Approximate values from a learned model for possibly hypothetical materials:

amorphous ZrO2–Ta2O5–SiO2 (83.1 mol% ZrO2, 9.3 mol% Ta2O5, 7.7 mol% SiO2) / ML-r2SCAN+rVV10 (remark: a learned potential made the glass) / density (d) 5.81 g/cm3
amorphous Mg31As10Sb29Se30 (at.%) / ML-r2SCAN+rVV10 (remark: a learned potential made the glass) / density (d) 4.67 g/cm3
amorphous HfO2–Lu2O3 (91.9 mol% HfO2, 8.1 mol% Lu2O3) / ML-r2SCAN+rVV10 (remark: a learned potential made the glass) / density (d) 9.48 g/cm3
amorphous (SiO2)0.589(La2O3)0.147(TiO2)0.184(Al2O3)0.08 / ML-r2SCAN+rVV10 (remark: a learned potential made the glass) / density (d) 3.75 g/cm3
amorphous Al36Ni35Zr29 oxide / ML-r2SCAN+rVV10 (remark: a learned potential made the glass) / density (d) 4.67 g/cm3
amorphous (ZrO2)0.687(Ta2O5)0.12(Al2O3)0.084(TiO2)0.108 / ML-r2SCAN+rVV10 (remark: a learned potential made the glass) / density (d) 5.74 g/cm3
amorphous In22Ge37Se41 (at.%) / ML-r2SCAN+rVV10 (remark: a learned potential made the glass) / density (d) 5.35 g/cm3
amorphous Si17Sb20Se63 (at.%) / ML-r2SCAN+rVV10 (remark: a learned potential made the glass) / density (d) 4.22 g/cm3
amorphous Fe75Zr10B15 (at.%) / ML-r²SCAN (remark: a learned potential made the glass) / density (d) 7.31 g/cm3
amorphous Bi2O3–B2O3 (76 mol% Bi2O3, 24 mol% B2O3) / ML-r2SCAN+rVV10 (remark: a learned potential made the glass) / density (d) 7.69 g/cm3
amorphous La0.73Al0.18Hf0.09O0.91N0.43 / ML-r2SCAN+rVV10 (remark: a learned potential made the glass) / density (d) 6.14 g/cm3
amorphous Ta33Si40P27 (at.%) / ML-r2SCAN+rVV10 (remark: a learned potential made the glass) / density (d) 8.36 g/cm3
amorphous (B2O3)0.61(Ta2O5)0.39 / ML-r2SCAN+rVV10 (remark: a learned potential made the glass) / density (d) 4.71 g/cm3
amorphous Al83B17 (at.%) / ML-r²SCAN (remark: a learned potential made the glass) / density (d) 3.41 g/cm3
amorphous Hf77Ta16B7 oxide / ML-r2SCAN+rVV10 (remark: a learned potential made the glass) / density (d) 8.88 g/cm3
amorphous (B2O3)0.342(K2O)0.325(ZrO2)0.333 / ML-r2SCAN+rVV10 (remark: a learned potential made the glass) / density (d) 2.95 g/cm3
amorphous Ti39Al25Hf24Zr12 oxide / ML-r2SCAN+rVV10 (remark: a learned potential made the glass) / density (d) 5.50 g/cm3
amorphous SnO2–GeO2 (91 mol% SnO2, 9 mol% GeO2) / ML-r2SCAN+rVV10 (remark: a learned potential made the glass) / density (d) 6.39 g/cm3
amorphous Ge40Te16Se18S26 (at.%) / ML-r2SCAN+rVV10 (remark: a learned potential made the glass) / density (d) 4.21 g/cm3
amorphous Cu57Ta11Zr11B21 (at.%) / ML-r²SCAN (remark: a learned potential made the glass) / density (d) 9.15 g/cm3
amorphous Fe58Co15B27 (at.%) / ML-r²SCAN (remark: a learned potential made the glass) / density (d) 7.41 g/cm3
amorphous Fe70Ca18Co12 (at.%) / ML-r²SCAN (remark: a learned potential made the glass) / density (d) 5.79 g/cm3
amorphous (SiO2)0.802(Sc2O3)0.198 / ML-r2SCAN+rVV10 (remark: a learned potential made the glass) / density (d) 2.71 g/cm3
amorphous (Bi2O3)0.439(ZnO)0.561 / ML-r2SCAN+rVV10 (remark: a learned potential made the glass) / density (d) 7.70 g/cm3